Q: What does ML-r2SCAN+rVV10 give for MgCaSn2As4 [P-1]?
A: The F_vib including zero-point energy at 100 K is 22.8 meV per atom.